Estimated by a model fitted to DFT

Within surrogate r²SCAN+rVV10, rhombohedral Bi<sub>4</sub>Se<sub>3</sub> (0001) deposited on tetragonal NbPd<sub>3</sub> (112) is found to have an ideal work of separation of 1.43 J/m².
Within surrogate r²SCAN+rVV10, P6422 TaSi2(0001) on I4/mmm Pa(110) is found to have an ideal work of separation of 3.84 J/m².
Within surrogate r²SCAN+rVV10, orthorhombic Pt<sub>2</sub>Ge<sub>3</sub> (201) deposited on rhombohedral TlErS<sub>2</sub> (0001) (remark: this method failed a lab check: work of separation) is found to have an ideal work of separation of 0.48 J/m².
rhombohedral Bi<sub>4</sub>Se<sub>3</sub> (0001) deposited on orthorhombic Ir<sub>3</sub>Si<sub>4</sub> (100) was studied in surrogate r²SCAN+rVV10, where its ideal work of separation equals 1.14 J/m².
Within surrogate r²SCAN+rVV10, hexagonal Nb<sub>5</sub>N<sub>6</sub> (0001) deposited on D0a TaNi<sub>3</sub> (010) is found to have an ideal work of separation of 3.38 J/m².
Within surrogate r²SCAN+rVV10, rhombohedral MoB<sub>2</sub> (10-11) deposited on hcp Tl (0001) is found to have an ideal work of separation of 1.97 J/m².
cubic LaMg (110) deposited on cubic SrTiO<sub>3</sub> (100) was studied in surrogate r²SCAN+rVV10 (remark: this method failed a lab check: work of separation), where its ideal work of separation equals 2.2 J/m².
Within surrogate r²SCAN+rVV10, C15 HfMo<sub>2</sub> (111) deposited on rhombohedral B<sub>6</sub>P (0001) (remark: this method failed a lab check: work of separation) is found to have an ideal work of separation of 5 J/m².